compound, symmetry, method, E_form (SOC) [eV atom⁻¹]
C6H16N2S10Te2V2, P-1, ML-r²SCAN+rVV10, -0.3
Ca2CuIrN2, Pmmm, ML-r2SCAN meta-GGA, -0.7